Task: estimate the ML-r2SCAN+rVV10 result for amorphous Si–Te–S (11 at.% Si, 68 at.% Te and 21 at.% S) (remark: a learned potential made the glass).
Answer: density 4.7 g/cm³

Task: estimate the ML-DFT-r2SCAN result for Sr7Si5Ni8Bi2As2 [#166].
Answer: bulk modulus 64 GPa

Q: What does ML-DFT-HSE06 give for MgInCrO4 [#91]?
A: The predicted band gap is 3.9 eV.

Task: estimate the ML model of a learned potential result for amorphous SiAlLaOx (Si:Al:La = 43:40:17).
Answer: density 3.2 g/cm³

Q: What does ML-r2SCAN+rVV10 give for an orthorhombic CrB (010)/HfO2 (100) [Pca21] junction (remark: this method failed a lab check)?
A: The work of separation is 2.6 J/m².

Task: estimate the ML-DFT-r2SCAN result for TaTiIn10Pd2Rh2 [#139].
Answer: energy of formation -0.3 eV per atom

Q: What does ML-DFT-r2SCAN give for a dilute solid solution of sulfur in lanthanum (La) [#191]?
A: The heat of solution from its element is -2.8 eV.

Task: estimate the ML-r2SCAN+rVV10 result for the BiHf3Si3AcO16(100) surface [#115].
Answer: surface energy 1.3 J/m²

Q: What does ML-DFT-r2SCAN give for the interface between largely disordered GaNb and ZrO2, interfacial oxygen 2 nm⁻² (remark: a learned potential made the glass; this method failed a lab check)?
A: The effective work function is 4.0 eV.

Task: estimate the ML model of a dielectric-dependent hybrid with spin–orbit coupling result for the β-Al1.25In0.25Ga0.5O3–β-AlIn0.5Ga0.5O3 heterointerface, coherently strained to (010)-oriented β-Al1.25In0.5Ga0.25O3 (remark: this method failed a lab check).
Answer: electron barrier from the first layer into the second -0.7 eV

Q: What does ML-DFT-r2SCAN give for amorphous ZrKSiOx (Zr:K:Si = 52:26:22) (remark: a learned potential made the glass)?
A: The static dielectric constant is 13.

Task: estimate the ML-r2SCAN+rVV10 result for amorphous SiTiLaOx (Si:Ti:La = 56:33:11) (remark: a learned potential made the glass).
Answer: Young's modulus 73 GPa

Q: What does ML-r2SCAN+rVV10 give for amorphous Ag–Sb (24 at.% Ag and 76 at.% Sb) (remark: a learned potential made the glass)?
A: The density is 7.0 g/cm³.

Q: What does ML-r2SCAN and HSE06 give for Li2CaTiO4 [#152]?
A: The electronic permittivity is 3.1.

Q: What does ML-DFT-r2SCAN give for the (121) facet of palladium sulfide (PdS) [#84]?
A: The surface energy is 0.9 J/m².

Task: estimate the ML-DFT-r2SCAN result for a dilute Sr solute in Pd [Fm-3m].
Answer: heat of solution from its element -0.6 eV